| compound | method | remark | static k value |
|---|---|---|---|
| a-(Nb2O5)0.449(SiO2)0.551 | ML-r²SCAN | a learned potential made the glass | 12 |
| melt-quenched amorphous 87ZrO$_{2}$·13La$_{2}$O$_{3}$ | ML-r²SCAN | a learned potential made the glass | 24 |